Surrogate-model predictions

At the ML-r2SCAN+rVV10 level, Im-3m V(110) grown on I4₁/amd LuVO₄(110) (remark: this method failed a lab check: work of separation) shows a work of separation of 2.6 J/m².

According to ML-r2SCAN+rVV10, a film of Cu(111) on TiO2-terminated cubic perovskite-type BaTiO₃(001) (remark: this method failed a lab check: a work of adhesion's change between two substrates) has a work of separation of 1.17 J/m².